1. monoclinic PdHf<sub>24</sub>Ti<sub>7</sub>O<sub>64</sub> (Cm), migration of the Pd vacancy, ion charge: 2, path: the easiest: ML-HSE06 on a learned potential's paths activation energy for migration 2.93 eV
2. MgTiPt2 (P4/mmm), Pt migration by the interstitial mechanism, path: the easiest: ML-r2SCAN on a learned potential's paths activation energy for migration 0.39 eV
3. GeVO4 (I-4), Ge migration by the vacancy mechanism, charge: 2, path: the easiest: ML-r2SCAN on a learned potential's paths activation energy for migration 1.65 eV
4. monoclinic CrSb<sub>3</sub>O<sub>9</sub> (P2<sub>1</sub>/m), migration of the Cr vacancy, ion charge: 3, path: the easiest: ML-HSE06 on a learned potential's paths activation energy for migration 3.78 eV
5. orthorhombic SmTaB<sub>4</sub> (Pbam), B<sub>i</sub> diffusion, path: the easiest: ML-r2SCAN on a learned potential's paths activation energy for migration 0.62 eV
6. Cd3MnSe4 (P-43m), Mn migration by the vacancy mechanism, charge: 1, path: the easiest: ML-HSE06 on a learned potential's paths activation energy for migration 1.17 eV
7. tetragonal Sr<sub>2</sub>ZrTiO<sub>6</sub> (I4mm), migration of the Sr vacancy, ion charge: 2, path: the easiest: ML-HSE06 on a learned potential's paths activation energy for migration 3.28 eV
8. hexagonal Hf<sub>2</sub>SiGeO<sub>8</sub> (P-6m2), O<sub>i</sub> diffusion, path: the easiest: ML-r2SCAN+rVV10 on a learned potential's paths activation energy for migration 1.07 eV
9. LiVO3 (R-3), Li migration by the vacancy mechanism, charge: 1, path: the easiest: ML-r2SCAN on a learned potential's paths activation energy for migration 0.70 eV
10. cubic K<sub>3</sub>TaS<sub>4</sub> (I-43m), K<sub>i</sub> diffusion, ion charge: 1, path: the easiest: ML-HSE06 on a learned potential's paths activation energy for migration 0.12 eV
11. In8As7P (F-43m), In migration by the vacancy mechanism, charge: 3, path: the easiest: ML-r2SCAN+rVV10 on a learned potential's paths activation energy for migration 1.67 eV
12. hexagonal AlY<sub>4</sub>N<sub>3</sub> (P6<sub>3</sub>/mmc), N<sub>i</sub> diffusion, path: the easiest: ML-r2SCAN on a learned potential's paths activation energy for migration 1.34 eV
13. orthorhombic ScPtSi (Pnma), Pt<sub>i</sub> diffusion, path: the easiest: ML-r2SCAN on a learned potential's paths activation energy for migration 1.07 eV
14. orthorhombic CaMn<sub>2</sub>PN (Cmcm), P<sub>i</sub> diffusion, ion charge: 3, path: the easiest: ML-HSE06 on a learned potential's paths activation energy for migration 1.03 eV
15. Mg2Ti3O8 (P4332), O migration by the vacancy mechanism, charge: -2, path: the easiest: ML-r2SCAN on a learned potential's paths activation energy for migration 0.86 eV
16. orthorhombic Ba<sub>2</sub>CdSb<sub>2</sub> (Ibam), Cd<sub>i</sub> diffusion, ion charge: 2, path: the easiest: ML-HSE06 on a learned potential's paths activation energy for migration 0.69 eV